Estimates for ideal, clean interfaces

formula & method & remark & work of separation [J/m²] \\
\hline
Pt(001)/Mo-terminated Mo2B(001) & ML-r2SCAN+rVV10 & this method has passed no lab check, and failed one on pairs that react & 6.2 \\
TaN(11-20) (P-6m2) with an YNi2(111) overlayer & ML-r2SCAN+rVV10 & - & 3.8 \\
P6/mmm YbSi2(11-21) on Pnma Cr3C(010) & ML-r2SCAN+rVV10 & - & 4.8 \\
Bi4Se3(0001) with a LiGa(111) overlayer & ML-r2SCAN+rVV10 & - & 1 \\
LaYO3(100) with a Co2FeSi(100) overlayer & ML-r2SCAN+rVV10 & this method failed a lab check: work of separation & 1.9 \\
P63/mmc ZrNi3(10-10) on Fm-3m ThN(100) & ML-r2SCAN+rVV10 & - & 3 \\
Pm-3n W(110) on Pm-3n Mo3Si(110) & ML-r2SCAN+rVV10 & - & 7.2 \\
Pm-3m SrHg(100) on Fm-3m NbC(100) & ML-r2SCAN+rVV10 & - & 1.5 \\